wolframite nickel tungsten oxide(001) surface, from the bulk band edges | ML-r²SCAN | ionization potential (IP) 7.28 eV
Ac₂WO₆(101) surface [I4̄2m], from the bulk band edges | ML-r²SCAN | ionization potential (IP) 5.92 eV
IrCuCdH6 [C2], (100) surface, from the bulk band edges | ML-r²SCAN | ionization potential (IP) 4.99 eV
disodium hexafluorotitanate(011̄1) surface [P3̄m1], from the bulk band edges | ML-HSE06 | ionization potential (IP) 10.94 eV
SrLuCuS₃(111) surface [Cmcm], from the bulk band edges | ML-r²SCAN | ionization potential (IP) 4.92 eV
BaMgMoO₅(001) surface [P1̄], from the bulk band edges | ML-HSE06 | ionization potential (IP) 6.84 eV
La₄Zr₅Bi₆O₂₅(201) surface [Cmc2₁], from the bulk band edges | ML-r²SCAN | ionization potential (IP) 5.79 eV
CoAsS4 [C2/m], (221) surface, from the bulk band edges | ML-r2SCAN+rVV10 | ionization potential (IP) 6.00 eV
Rb2Ti(CrO4)2·6H2O [P21/c], (100) surface, from the bulk band edges | ML-r2SCAN+U | ionization potential (IP) 6.70 eV
SiGeTeO6 [P-1], (102) surface, from the bulk band edges | ML-r²SCAN | ionization potential (IP) 7.40 eV
Ba₂MoOI₅(011) surface [Pnma], from the bulk band edges | ML-HSE06 | ionization potential (IP) 6.02 eV
Ga₁₅TcON₁₅(111̄) surface [Cm], from the bulk band edges | ML-HSE06 | ionization potential (IP) 5.34 eV
Gd₂GeBr₂(011̄2) surface [P3̄m1], from the bulk band edges | ML-r2SCAN+rVV10 | ionization potential (IP) 4.41 eV
barium metagermanate(011̄8) surface [R3̄m], from the bulk band edges | ML-r²SCAN | ionization potential (IP) 5.91 eV
BaSr2V2O8 [R-3m], (10-11) surface, from the bulk band edges | ML-r²SCAN | ionization potential (IP) 5.16 eV
C₂₄H₂₆N₄O₄(100) surface [P1̄], from the bulk band edges | ML-HSE06 | ionization potential (IP) 5.78 eV